Hf-Ta-Ru compound HfTa2Ru in #71
functional: ML-DFT-r2SCAN
plasma frequency: 5.21 eV

GaRuSbO6 in #102
functional: ML-r2SCAN and HSE06
static dielectric constant: 13.9

CaMoO4 in C2/c, (021) surface
functional: ML-DFT-r2SCAN
surface energy: 0.67 J/m²

SiBON glass (32.3 at.% Si, 9.1 at.% B, 19.3 at.% O and 39.3 at.% N)
functional: ML-r2SCAN with HSE06's shift
remark: a learned potential made the glass; this method failed a lab check
predicted Tauc gap: 4.73 eV